formula; symmetry; case; theory; remark; result
SrLaIrPtN₂; Pmmm; -; ML-DFT-r2SCAN; -; maximum phonon gap width Δω_max 331 cm^-1
B₃IrO₈; P2; at a temperature of 300 K; ML-r2SCAN+U; -; κ_lat 8.6 W/m-K
LaCuHf₂N₄; Cmcm; lanthanum-site zirconium (ZrLa); ML-DD-RSH-CAM; further charges may be stable; donor ionization energy (0/+) 0.01 eV
Mg₂Ni₃FeSi₄; Cm; -; ML-DFT-r2SCAN; -; 44 component of the elastic stiffness tensor in Voigt notation 65.3 GPa